Machine-learning estimates, not calculations

tetragonal Pt₃Ge(112) on rutile IrO₂(100) by ML-predicted r²SCAN+rVV10 → work of separation 2.33 J/m²
C2/c LiTa3O8(110) on P2/c ScTaO4(110) by ML-predicted r²SCAN+rVV10 → work of separation 0.95 J/m²
D0a TaNi₃(010) on zinc-blende AlSb(110) by ML-predicted r²SCAN+rVV10 (remark: this method failed a lab check: work of separation) → work of separation 3.05 J/m²
anti-ThCr2Si2-type La₂BiO₂(101) on tetragonal Co₂B(110) by ML-predicted r²SCAN+rVV10 → work of separation 2.62 J/m²